Estimated by a model fitted to DFT

When diffusion of interstitial Re in SiC [No. 186] (4H, charge state +3) is calculated with estimated DFT-HSE06, the migration barrier is 2.99 eV.